| Crystal | Symmetry | System | Functional | E_vac − E_VBM [eV] |
|---|---|---|---|---|
| (100)-oriented orthorhombic HfGeO4 surface | Cmmm | from the bulk band edges | ML-HSE06 | 8.8 |